Crystal & Method & Remark & Conduction-band edge of the insulator above that of the semiconductor [eV] \\
\hline
gallium nitride covered by a-Ta$_{0.9}$P$_{0.1}$O$_{2.5}$ & ML-r²SCAN with hybrid band edges & a learned potential made the glass; this method failed a lab check & 1.35 \\
amorphous N0.6Y0.4O2.1 on 4H-SiC & ML-r²SCAN with hybrid band edges & a learned potential made the glass; this method failed a lab check & 0.98 \\
gallium nitride covered by a-Ta$_{0.7}$P$_{0.3}$O$_{1.3}$ & ML-r²SCAN with hybrid band edges & a learned potential made the glass; this method failed a lab check & 1.18 \\
ML molybdenum disulfide covered by a-Ti$_{0.6}$Sc$_{0.4}$O$_{1.8}$ & ML-r²SCAN with hybrid band edges & a learned potential made the glass; this method failed a lab check & 1.09 \\
Si$_{3}$Ge covered by a-Si$_{0.8}$Tm$_{0.2}$O$_{1.9}$ & ML-r²SCAN with hybrid band edges & a learned potential made the glass; this method failed a lab check; 4f levels left out & 2.91 \\
gallium phosphide covered by a-Lu$_{0.7}$Y$_{0.3}$O$_{1.5}$ & ML-r²SCAN with hybrid band edges & a learned potential made the glass; this method failed a lab check & 1.21 \\
amorphous Nd2O3 on monolayer MoTe2 & ML-r²SCAN with hybrid band edges & a learned potential made the glass; this method failed a lab check; 4f levels left out & 2.83 \\
gallium nitride covered by a-Zr$_{0.8}$Hf$_{0.2}$O$_{1.45}$N$_{0.36}$ & ML-r²SCAN with hybrid band edges & a learned potential made the glass; this method failed a lab check & 0.87 \\